Estimates, from a fitted model

One useful number: HgBr<sub>2</sub>O<sub>6</sub> has an ML-estimated modulus of compression of 23 GPa.
One useful number: Ca0.15Ba0.85F2 has an ML-estimated modulus of compression of 58 GPa.
One useful number: Zr<sub>2</sub>Lu<sub>2</sub>O<sub>7</sub> has an ML-estimated modulus of compression of 160 GPa.
One useful number: Co<sub>2</sub>GeO has an ML-estimated modulus of compression of 170 GPa.
One useful number: RhIn<sub>2</sub>Ca has an ML-estimated modulus of compression of 69 GPa.
One useful number: GaSeCl<sub>7</sub> has an ML-estimated modulus of compression of 11 GPa.
One useful number: GaB<sub>0.95</sub>Fe<sub>0.05</sub>O<sub>3</sub> has an ML-estimated modulus of compression of 180 GPa.
One useful number: Be<sub>2</sub>Er<sub>2</sub>SiTe<sub>7</sub> has an ML-estimated modulus of compression of 31 GPa.